Task: estimate the ML-r²SCAN+U result for monoclinic Ag2NiRuO4 in No. 10.
Answer: RMS Fermi velocity 1.9 ×10⁵ m/s